Formula; Method; Remark; Effective work function [eV]
a-Al₂O₃ covered by crystalline TaVN₂, interfacial oxygen 4.5 nm⁻²; ML-r2SCAN meta-GGA; "a learned potential made the glass; this method failed a lab check"; 5.10
Mo3Au on amorphous ZrO2; ML-r2SCAN meta-GGA; "a learned potential made the glass; this method failed a lab check"; 4.18
crystalline Mo3ScN4 on amorphous ZrO2; ML-r2SCAN meta-GGA; "a learned potential made the glass; this method failed a lab check"; 3.72
Ta3In on amorphous SiO2; ML-r2SCAN meta-GGA; "a learned potential made the glass; this method failed a lab check"; 4.14
a-HfO₂ covered by largely disordered PtZr; ML-r2SCAN meta-GGA; "a learned potential made the glass; this method failed a lab check"; 3.67
a-Al₂O₃ covered by crystalline Hf₃TaN₄; ML-r2SCAN meta-GGA; "a learned potential made the glass; this method failed a lab check"; 4.93
crystalline V3Ti on amorphous HfO2 with 2 O/nm² between them; ML-r2SCAN meta-GGA; "a learned potential made the glass; this method failed a lab check"; 3.66
a-HfO₂ covered by Os₃Sn; ML-r2SCAN meta-GGA; "a learned potential made the glass; this method failed a lab check"; 4.41
W3V on amorphous Al2O3; ML-r2SCAN meta-GGA; "a learned potential made the glass; this method failed a lab check"; 3.99
crystalline Rh3ZrN4 on amorphous ZrO2; ML-r2SCAN meta-GGA; "a learned potential made the glass; this method failed a lab check"; 4.11
Zn3Hf on amorphous ZrO2 with 7 O/nm² between them; ML-r2SCAN meta-GGA; "a learned potential made the glass; this method failed a lab check"; 4.02
a-ZrO₂ covered by Lu; ML-r2SCAN meta-GGA; "a learned potential made the glass; this method failed a lab check"; 3.60
a-HfO₂ covered by Ta₃Rh; ML-r2SCAN meta-GGA; "a learned potential made the glass; this method failed a lab check"; 3.79
a-HfO₂ covered by largely disordered PbTa, interfacial oxygen 4.5 nm⁻²; ML-r2SCAN meta-GGA; "a learned potential made the glass; this method failed a lab check"; 4.16
a-HfSiO₄ covered by MoTi; ML-r2SCAN meta-GGA; "a learned potential made the glass; this method failed a lab check"; 4.02
a-SiO₂ covered by Sn₃Pt; ML-r2SCAN meta-GGA; "a learned potential made the glass; this method failed a lab check"; 4.19
Cd3Hf on amorphous Al2O3 with 2 O/nm² between them; ML-r2SCAN meta-GGA; "a learned potential made the glass; this method failed a lab check"; 3.97
a-SiO₂ covered by Tl₃Ba; ML-r2SCAN meta-GGA; "a learned potential made the glass; this method failed a lab check"; 3.07
a-ZrO₂ covered by V₃Nb; ML-r2SCAN meta-GGA; "a learned potential made the glass; this method failed a lab check"; 3.91
Ru3Ta on amorphous Al2O3 with 4.5 O/nm² between them; ML-r2SCAN meta-GGA; "a learned potential made the glass; this method failed a lab check"; 4.78
crystalline W3ZrN4 on amorphous ZrO2; ML-r2SCAN meta-GGA; "a learned potential made the glass; this method failed a lab check"; 4.24
a-ZrO₂ covered by crystalline CaMo; ML-r2SCAN meta-GGA; "a learned potential made the glass; this method failed a lab check"; 3.53
a-HfO₂ covered by CrTi; ML-r2SCAN meta-GGA; "a learned potential made the glass; this method failed a lab check"; 3.60
a-HfO₂ covered by crystalline GaN, interfacial oxygen 7 nm⁻²; ML-r2SCAN meta-GGA; "a learned potential made the glass; this method failed a lab check"; 4.86
a-HfO₂ covered by Au₃Ba; ML-r2SCAN meta-GGA; "a learned potential made the glass; this method failed a lab check"; 3.49
a-SiO₂ covered by Ni₃Ta; ML-r2SCAN meta-GGA; "a learned potential made the glass; this method failed a lab check"; 4.27
a-ZrO₂ covered by Y₃Co, interfacial oxygen 7 nm⁻²; ML-r2SCAN meta-GGA; "a learned potential made the glass; this method failed a lab check"; 3.50
a-Al₂O₃ covered by crystalline MgTl, interfacial oxygen 7 nm⁻²; ML-r2SCAN meta-GGA; "a learned potential made the glass; this method failed a lab check"; 4.23
AuMo on amorphous SiO2; ML-r2SCAN meta-GGA; "a learned potential made the glass; this method failed a lab check"; 4.39
a-SiO₂ covered by crystalline HfWC₂; ML-r2SCAN meta-GGA; "a learned potential made the glass; this method failed a lab check"; 3.88
a-Al₂O₃ covered by In₃Hf; ML-r2SCAN meta-GGA; "a learned potential made the glass; this method failed a lab check"; 4.05
crystalline TaV on amorphous HfO2 with 4.5 O/nm² between them; ML-r2SCAN meta-GGA; "a learned potential made the glass; this method failed a lab check"; 3.95